| formula | method | remark | result |
|---|---|---|---|
| interface of ZnSe with Zn0.25Cd0.625Mg0.125S (substrate: Si0.0625Ge0.9375(110)) | ML-HSE06+SOC | this method failed a lab check | valence band discontinuity ΔE_v (positive if higher in ZnSe) 0.67 eV |
| interface of GaAsSb (43.75% Sb) with AlGaAs (43.75% Al) (substrate: In0.375Al0.625As(001)) | ML-HSE06+SOC | this method failed a lab check | valence band discontinuity ΔE_v (positive if higher in GaAs0.5625Sb0.4375) 0.53 eV |
| Cd0.5625Mg0.4375S/In0.0625Al0.5625Ga0.375As0.4375Sb0.5625 on GaAs(001) | ML-HSE06+SOC | this method failed a lab check | valence band discontinuity ΔE_v (positive if higher in Cd0.5625Mg0.4375S) -2.28 eV |
| In0.5625Al0.4375As/In0.875Ga0.125As on In0.875Ga0.125As(001) | ML-HSE06+SOC | this method failed a lab check | valence band discontinuity ΔE_v (positive if higher in In0.5625Al0.4375As) -0.15 eV |
| interface of In0.25Al0.25Ga0.5As with In0.6875Ga0.3125P0.875Sb0.125 (substrate: InP(001)) | ML-HSE06+SOC | this method failed a lab check | valence band discontinuity ΔE_v (positive if higher in In0.25Al0.25Ga0.5As) 0.08 eV |
| InAs/Al0.25Ga0.75Sb on InAs0.9375P0.0625(001) | ML-HSE06+SOC | this method failed a lab check | valence band discontinuity ΔE_v (positive if higher in InAs) -0.52 eV |
| interface of MgSSe (87.5% Se) with InAlP (87.5% In) (substrate: InP(001)) | ML-HSE06+SOC | this method failed a lab check | valence band discontinuity ΔE_v (positive if higher in MgS0.125Se0.875) -1.35 eV |
| interface of AlAsSb (18.75% Sb) with ZnCdSe (87.5% Zn) (substrate: GaAs(110)) | ML-HSE06+SOC | this method failed a lab check | valence band discontinuity ΔE_v (positive if higher in AlAs0.8125Sb0.1875) 0.88 eV |
| interface of InGaP (50% In) with In0.5625Al0.4375As0.5625P0.4375 (substrate: GaAs(001)) | ML-HSE06+SOC | this method failed a lab check | valence band discontinuity ΔE_v (positive if higher in In0.5Ga0.5P) -0.19 eV |
| interface of SiGe (6.25% Ge) with Hg0.5Zn0.4375Cd0.0625S (substrate: GaAs(110)) | ML-HSE06+SOC | this method failed a lab check | valence band discontinuity ΔE_v (positive if higher in Si0.9375Ge0.0625) 0.92 eV |
| interface of GaSb with In0.4375Al0.125Ga0.4375As (substrate: AlAs0.4375P0.5625(001)) | ML-HSE06+SOC | this method failed a lab check | valence band discontinuity ΔE_v (positive if higher in GaSb) 1.09 eV |
| interface of HgZnTe (25% Hg) with CdSe (substrate: Zn0.52Cd0.48Se(110)) | ML-HSE06+SOC | this method failed a lab check | valence band discontinuity ΔE_v (positive if higher in Hg0.25Zn0.75Te) 1.06 eV |
| interface of InPSb (43.75% Sb) with In0.5625Al0.3125Ga0.125As0.8125Sb0.1875 (substrate: GaSb(001)) | ML-HSE06+SOC | this method failed a lab check | valence band discontinuity ΔE_v (positive if higher in InP0.5625Sb0.4375) 0.13 eV |
| Hg0.625Zn0.3125Mg0.0625Te/CdTe on CdTe(001) | ML-HSE06+SOC | this method failed a lab check | valence band discontinuity ΔE_v (positive if higher in Hg0.625Zn0.3125Mg0.0625Te) 0.33 eV |
| interface of Hg0.625Cd0.375Se0.3125Te0.6875 with CdSeTe (43.75% Te) (substrate: CdTe(001)) | ML-HSE06+SOC | this method failed a lab check | valence band discontinuity ΔE_v (positive if higher in Hg0.625Cd0.375Se0.3125Te0.6875) 0.37 eV |
| interface of AlGaAs (6.25% Al) with Zn0.8125Mg0.1875S0.4375Se0.5625 (substrate: GaAs0.875Sb0.125(001)) | ML-HSE06+SOC | this method failed a lab check | valence band discontinuity ΔE_v (positive if higher in Al0.0625Ga0.9375As) 1.22 eV |